Estimates from a network trained on simulations for known or invented materials:

Q: What does ML-r2SCAN with hybrid band edges give for amorphous Sn0.9Ti0.1O2 on monolayer WSe2 (remark: a learned potential made the glass; this method failed a lab check)?
A: The conduction band offset (CBO, the insulator relative to the semiconductor) is -1.81 eV.